Surrogate-model predictions

Q: What does ML-predicted HSE06 hybrid DFT give for interstitial N next to interstitial vanadium (V, which isn't a vacancy) in wurtzite GaN (P63mc)?
A: The E_bind for Fermi energy at mid-gap (positive if bound) is 1.83 eV.

Task: estimate the ML-estimated HSE06 hybrid DFT result for Be on Hf's site next to interstitial H in monoclinic HfO2 (P21/c).
Answer: E_bind for (Be(Hf)–H(i))[+] formed from Be(Hf)[0] + H(i)[+] (positive if bound) 1.01 eV

Task: estimate the ML-estimated HSE06 hybrid DFT result for Te on Si's site next to interstitial Ni in 4H-SiC (P63mc).
Answer: E_bind for (Te(Si)–Ni(i))[0] formed from Te(Si)[0] + Ni(i)[0] (positive if bound) 0.71 eV